Surrogate-model predictions

{"formula": "P21/m TaS3(10-2) on P63/m Nb3Se4(10-10)", "xc": "ML-predicted r2SCAN+rVV10", "work of separation W_sep [J/m^2]": 1.1}
{"formula": "CoGa(110) (Pm-3m) covered by Nb(110) (Im-3m)", "xc": "ML-predicted r2SCAN+rVV10", "work of separation W_sep [J/m^2]": 4.22}
{"formula": "CoSn2(100) (I4/mcm) covered by Sn(110) (I41/amd)", "xc": "ML-predicted r2SCAN+rVV10", "work of separation W_sep [J/m^2]": 1.27}
{"formula": "V3B4(112) (Immm) covered by Sr2Nb5O9(001) (P4/mmm)", "xc": "ML-predicted r2SCAN+rVV10", "work of separation W_sep [J/m^2]": 1.72}
{"formula": "Ba3Nb2O8(0001) (R-3m) covered by IrGe4(0001) (P3121)", "xc": "ML-predicted r2SCAN+rVV10", "remark": "this method failed a lab check: work of separation", "work of separation W_sep [J/m^2]": 0.73}
{"formula": "Os(0001) deposited on rock salt-type ScN(001)", "xc": "ML-predicted r2SCAN+rVV10", "remark": "this method failed its lab check", "work of separation W_sep [J/m^2]": 2.22}
{"formula": "Fm-3m ErSb(100) on F-43m ScPdSb(100)", "xc": "ML-predicted r2SCAN+rVV10", "remark": "this method failed a lab check: work of separation", "work of separation W_sep [J/m^2]": 1.84}
{"formula": "Se(10-10) (P3121) covered by CaZn2As2(10-11) (P-3m1)", "xc": "ML-predicted r2SCAN+rVV10", "work of separation W_sep [J/m^2]": 0.48}